Predictions of a model fitted to DFT (not calculations)

When monoclinic Ba₃Ag₃Ga [C2/m] is calculated with ML-r²SCAN, the longitudinal sound speed is 2.6 km/s.
When monoclinic InV₃O₉ [P2₁/m] is calculated with ML-r2SCAN shifted to the HSE06 gap, the refractive index at 589 nm is 2.3.
When monoclinic Rb₂GeO₃ [C2/m] is calculated with ML-r2SCAN shifted to the HSE06 gap, the refractive index at long wavelengths is 1.6.
We ran ML-r2SCAN with spin–orbit coupling on monoclinic ordered K₀.₇₅Li₀.₂₅F [C2/m] and found that its conduction spin splitting coefficient α is 0.000 eV Å.
We ran ML-HSE06, of the electrons alone, at long wavelengths on tetragonal YVO₄ [I4₁/amd] and found that its refractive index is 1.9.
We ran ML-r2SCAN+rVV10 on triclinic BiCu₃Ge₄S₈ [P1] and found that its hydrostatic bulk modulus is 49 GPa.
We ran ML-r2SCAN with spin–orbit coupling on orthorhombic MgUB₂O₇ [Pbcm] and found that its valence spin splitting coefficient α is 0.000 eV Å.
We ran ML-r2SCAN+rVV10 with HSE06 band edges on P6₃/mmc potassium antimonide (0001)/C2/c tantalum pentoxide (110) and found that its conduction offset (film less substrate) is -0.3 eV.